Machine-learning estimates, not calculations

surrogate r2SCAN+rVV10 predicts that Ir(111) (Fm-3m) deposited on Ni3Sn4(001) (C2/m) has an ideal work of separation (W_sep) of 3.55 J/m2. surrogate r2SCAN+rVV10 predicts that CoSi2(110) (Fm-3m) deposited on TiO2(110) (P42/mnm) (remark: this method failed a lab check: work of separation) has an ideal work of separation (W_sep) of 1.37 J/m2. surrogate r2SCAN+rVV10 gives K(110)/RuB2(210) (ruthenium diboride type) (remark: this method has passed no lab check, and failed one on pairs that react) a separation work of 1.35 J/m2. surrogate r2SCAN+rVV10 gives FeAl6(001) (Cmcm) deposited on CaCrO4(100) (I41/amd) (remark: this method failed a lab check: work of separation) an ideal work of separation (W_sep) of 2.24 J/m2. surrogate r2SCAN+rVV10 predicts that TiAlN2(001) (P4/mmm) [rock salt (100)] deposited on Ti2O(0001) (P-3m1) has an ideal work of separation (W_sep) of 3.47 J/m2. surrogate r2SCAN+rVV10 gives Si(100) (Fd-3m) deposited on KMgH3(100) (Pm-3m) an ideal work of separation (W_sep) of 1.28 J/m2. surrogate r2SCAN+rVV10 gives Ce(111)/BaWO4(101) (scheelite type) (remark: this method failed a lab check: a work of adhesion's change between two substrates) a separation work of 0.84 J/m2. surrogate r2SCAN+rVV10 predicts that ScSb(100) (Fm-3m) deposited on FeNi3(100) (Pm-3m) has an ideal work of separation (W_sep) of 2.79 J/m2.